Surrogate-model predictions for real and hypothetical materials (not calculations):

ML-r2SCAN meta-GGA run on CsCaAlAs2 in P2/m, temperature: 300 finished: κL (avg., isotopically pure, 300 K, r2SCAN-BTE) = 2.26 W/m-K